To the reader: each result here is what a machine-learned model estimates the named functional would give, not a calculation or measurement. Some random noise has been added.

For reference, the ML-DFT-HSE06 attachment energy (one extra neutral interstitial joining a neutral cluster, positive if bound) for a vacancy with four C on neighbouring lattice sites in diamond-cubic Ge (Fd-3m) with the Cl_i defect attached is about 3.7 eV.
At the ML-DFT-HSE06 level, the binding energy E_b (isolated defects minus complex) for neutral pair from neutral constituents for Zr_Ge–Vac_Si in zinc-blende SiGe (F-43m, an ordered alloy) is 3.2 eV.
The short answer is that the ML-DFT-r2SCAN bulk-to-interface segregation energy for an extra Cl atom between lattice sites at the buried interface of Hf3Ge2-covered Si(100) (remark: an idealized interface) is about -3.38 eV.
Evaluating the relaxed separation work for K(110) on Ni2Si(100) (Co2Si type) with 10.1 atoms of B per square nanometre where the two meet (remark: not checked against measurements) with ML-DFT-r2SCAN gives 1.3 J/m2.
Checked the ML-DFT-r2SCAN interface segregation energy (lowest-energy interface site minus semiconductor bulk site) for the Rh2Si/Si(111) heterointerface hosting Hf at an interstitial site (remark: an idealized interface) and got -4.1 eV.
